# Estimates from a network trained on simulations for materials that may not exist (not calculations)

Compound  Space group  Theory  Young's modulus E [GPa]
La3YMg2ZnAgPd5  P-3m1  ML-r2SCAN  55
KRb2Na4Li2Fe3O9  P-1  ML-r2SCAN+U  66
Ba8Y3Pt4O18  No. 221  ML-r2SCAN  128
La12InGe5  No. 71  ML-PBEsol  55